Surrogate-model predictions

Calculations on tetragonal Nb3Si(100) on an orthorhombic Hf3AlN(021) substrate with ML-r2SCAN+rVV10 yield a work of separation of 3.98 J/m².